Estimates, from a fitted model

For each compound: ML-estimated elastic stiffness c_12 [GPa]; ML-estimated shear modulus [GPa]; ML-estimated enthalpy of formation ΔH_f [eV/atom]; ML-estimated Debye temperature [K]; ML-estimated highest phonon frequency [cm⁻¹]
Gd0.02Lu0.98 = 31.3, 28.6, -0.12, 180, 139
P3121 AlAs0.2P0.8O4 = 12.7, 31.2, -2.88, 470, 1202
Im-3m Mo3Sb5.57Te1.43 = 74, 61, -0.15, 280, 267
V0.92Al0.08 = 123, 52, -0.08, 430, 343
SnC2 = 118, 121, 0.66, 550, 942
FeY = 46.7, 32.9, -0.05, 290, 217
P63/mmc F2 = 3.57, 3.49, -0.22, 160, 1116
La6O12W = 101, 55, -3.52, 370, 742
Tm0.5Nd0.5VSe4 = 29.1, 21.9, -1.22, 210, 323
Cd2Ge = 38.1, 25.9, 0.01, 230, 144
F4RbY = 27.8, 22.7, -3.99, 310, 431
Rh0.92Pt0.08 = 165, 134, 0.01, 430, 236
LaB5.8014Co0.0586 = 29.9, 126, -0.55, 740, 1160
Co0.304Ni2.736Al0.88Ta0.08 = 148, 80, -0.39, 450, 348
Dy2O7Zr2 = 105, 92, -3.83, 520, 780
CoCuHf = 117, 62, -0.29, 310, 269